Estimates for ideal, clean interfaces

Crystal	Theory	Remark	Work of separation [J/m²]
titanium disilicide (010) (Cmcm)/Pb2OClF (010) stack	ML-r2SCAN+rVV10	this method failed a lab check: work of separation	0.61